PH4KSO4·2H2O in P212121, #19
functional: ML-r2SCAN+rVV10
effective hole mass: 13.4 m0

Ge1 O12 Se3 Zn1 in R3c, #161
functional: ML-r2SCAN
effective hole mass: 7.6 m0

Gd2 Ni2 O5 in Cm, #8
functional: ML-r2SCAN+U
effective hole mass: 2.47 m0

Ag1 Cs1 La2 S3 Se1 in Cmcm, #63
functional: ML-r2SCAN+rVV10
effective hole mass: 1.40 m0

LaY3V4O16 in C222
functional: ML-r2SCAN
effective hole mass: 4.4 m0

C6H6NO8PrS in P-1, #2
functional: ML-r2SCAN+rVV10
effective hole mass: 10.1 m0

CaAgScSe3 in P21/m
functional: ML-r2SCAN+rVV10
effective hole mass: 0.64 m0

C15H14O7 in P21, #4
functional: ML-r2SCAN+rVV10
effective hole mass: 11.1 m0

Co1 Cr4 O8 Zn1 in Ibam, #72
functional: ML-r2SCAN+U
effective hole mass: 5.9 m0

Ga6 Li9 O24 Pb2 Sb3 in P2/c, #13
functional: ML-r2SCAN
effective hole mass: 4.7 m0

C2H6Cd3I6N2O2 in Pnnm
functional: ML-r2SCAN+rVV10
effective hole mass: 1.50 m0

Ag3 Ir1 O8 Rh3 in C2/m, #12
functional: ML-r2SCAN
effective hole mass: 3.5 m0

Cd4 K3 O12 Te2 Tl1 in C2/m, #12
functional: ML-r2SCAN
effective hole mass: 3.11 m0

Hf(HPO3)2 in P-3m1
functional: ML-r2SCAN+rVV10
effective hole mass: 2.02 m0

In2 Se4 Sr1 in I422, #97
functional: ML-r2SCAN+rVV10
effective hole mass: 0.86 m0

Ca5 O2 Sb2 in Ima2, #46
functional: ML-r2SCAN+rVV10, averaged at 300 K
average hole effective mass: 0.42 m0